{"formula": "Cd₃NF₃", "sg": "Pm3̄m", "xc": "ML-r2SCAN", "zero point energy [meV/atom]": 38.6}
{"formula": "Ba₇Y₄In₈CuO₁₂", "sg": "P4/nmm", "xc": "ML-r2SCAN", "zero point energy [meV/atom]": 35.6}
{"formula": "TlSbF₆", "sg": "P31c", "xc": "ML-r2SCAN", "zero point energy [meV/atom]": 48.8}
{"formula": "K2ClBr3", "sg": "Pnma", "xc": "ML-r²SCAN+rVV10", "zero point energy [meV/atom]": 19.3}
{"formula": "KNaVClO5", "sg": "P4/mmm", "xc": "ML-r2SCAN", "zero point energy [meV/atom]": 63.8}
{"formula": "Na4Sc4VSn3F24", "sg": "C2/c", "xc": "ML-r²SCAN+U", "zero point energy [meV/atom]": 45.9}
{"formula": "ordered GaSb₀.₇₅P₀.₂₅", "sg": "I4̄2m", "xc": "ML-r²SCAN+rVV10", "zero point energy [meV/atom]": 31.7}
{"formula": "orthorhombic BiCrO₃", "xc": "ML-r2SCAN", "zero point energy [meV/atom]": 58.1}